Estimated by a model fitted to DFT

SrTl (111) (Pm-3m) deposited on Nb4N5 (001) (I4/m) by estimated r2SCAN+rVV10 → work of separation 1.4 J/m²
Ni (111) (Fm-3m) deposited on BaMg2Sb2 (0001) (P-3m1) by estimated r2SCAN+rVV10 (remark: this method failed a lab check: work of separation) → work of separation 1.9 J/m²
CaCd2P2 (0001) (P-3m1) deposited on BN (0001) (P63/mmc) by estimated r2SCAN+rVV10 → work of separation 0.4 J/m²
Cu (111) (Fm-3m) deposited on SrGa4 (103) (I4/mmm) by estimated r2SCAN+rVV10 → work of separation 2.2 J/m²
TiRu (100) (Pm-3m) deposited on Sm (0001) (P63/mmc) by estimated r2SCAN+rVV10 → work of separation 4 J/m²
Ag(111) on SnO2-ended BaSnO3(001) (cubic perovskite structure) by estimated r2SCAN+rVV10 (remark: this method failed a lab check: a work of adhesion's change between two substrates) → work of separation 1.2 J/m²
ScRh3 (100) (Pm-3m) deposited on SrBi2Ta2O9 (100) (Cmc21) by estimated r2SCAN+rVV10 (remark: this method failed a lab check: work of separation) → work of separation 2.9 J/m²
PdCoO2 (01-12) (R-3m) deposited on CuSe2 (001) (Pnnm) by estimated r2SCAN+rVV10 → work of separation 1.3 J/m²